Estimates for ideal, clean interfaces

We ran estimated r²SCAN+rVV10 on a Sc$_2$O$_2$S (0001)/GeS (100) stack and found that its work of separation is 0.35 J/m². When a MgAg (100)/NbSe$_2$ (0001) stack is calculated with estimated r²SCAN+rVV10, the work of separation is 1.67 J/m². When an Y$_2$C$_3$ (100)/Hf (0001) stack is calculated with estimated r²SCAN+rVV10, the work of separation is 3.53 J/m². We ran estimated r²SCAN+rVV10 on a Pt$_2$Si (112)/TaO$_2$ (100) stack and found that its work of separation is 1.07 J/m². When a Ti$_2$GaC (0001)/YPt$_2$ (110) stack is calculated with estimated r²SCAN+rVV10, the work of separation is 4.38 J/m². We ran estimated r²SCAN+rVV10 on Fm-3m MgO(100) on Pnnm FeSe2(101) and found that its work of separation is 0.45 J/m². We ran estimated r²SCAN+rVV10 on a LaGa$_2$ (0001)/GdScO$_3$ (110) stack (remark: this method failed a lab check: work of separation) and found that its work of separation is 1.57 J/m². When a hexagonal MoS$_2$ (0001)/TaON (100) stack is calculated with estimated r²SCAN+rVV10, the work of separation is 0.32 J/m². We ran estimated r²SCAN+rVV10 on a NbPd$_3$ (001)/ε-GaSe (0001) stack (remark: this method failed a lab check: work of separation) and found that its work of separation is 0.99 J/m². When a CoSn (0001)/Cu$_3$Au (100) stack is calculated with estimated r²SCAN+rVV10, the work of separation is 3.4 J/m². When Pm-3m NdCd(111) on P-3m1 MgCl2(0001) is calculated with estimated r²SCAN+rVV10 (remark: this method failed a lab check: work of separation), the work of separation is 0.28 J/m². We ran estimated r²SCAN+rVV10 on a NbSb$_2$ (20$\bar{1}$)/Tm$_2$O$_2$S (01$\bar{1}$1) stack (remark: this method failed a lab check: work of separation) and found that its work of separation is 1.14 J/m². We ran estimated r²SCAN+rVV10 on Ccce AuSn4(001) on Pm-3m TiTc(111) and found that its work of separation is 3.52 J/m². When a Mo (111)/Hf$_5$Te$_4$ (110) stack is calculated with estimated r²SCAN+rVV10, the work of separation is 2.18 J/m². When Pmmn Cu3Sn(100) on P63/mmc BaNiO3(10-10) is calculated with estimated r²SCAN+rVV10 (remark: this method failed a lab check: work of separation), the work of separation is 0.76 J/m². When a LaH$_2$ (111)/Ni$_3$P (110) stack is calculated with estimated r²SCAN+rVV10, the work of separation is 2.24 J/m². When a cubic C (100)/SbI$_3$ (10$\bar{1}$1) stack is calculated with estimated r²SCAN+rVV10, the work of separation is 0.73 J/m². When a Hf (0001)/Sr-terminated SrVO$_3$ (001) stack is calculated with estimated r²SCAN+rVV10 (remark: this method has passed no lab check, and failed one on pairs that react), the work of separation is 1.83 J/m². We ran estimated r²SCAN+rVV10 on a Ta$_2$N (10$\bar{1}$0)/Zr$_2$Ni (101) stack and found that its work of separation is 4.39 J/m². When an Au (110)/TmIn$_3$ (110) stack is calculated with estimated r²SCAN+rVV10, the work of separation is 2.62 J/m². When a NiSi (111)/RbO (011) stack is calculated with estimated r²SCAN+rVV10 (remark: this method failed a lab check: work of separation), the work of separation is 0.59 J/m². When an Ir$_4$Si$_5$ (100)/Ge (111) stack is calculated with estimated r²SCAN+rVV10 (remark: this method failed a lab check: work of separation), the work of separation is 2 J/m². We ran estimated r²SCAN+rVV10 on a Cu$_2$ZnGeSe$_4$ (001)/AgBr (100) stack and found that its work of separation is 0.59 J/m². We ran estimated r²SCAN+rVV10 on a VB (111)/Ir (110) stack and found that its work of separation is 5.27 J/m².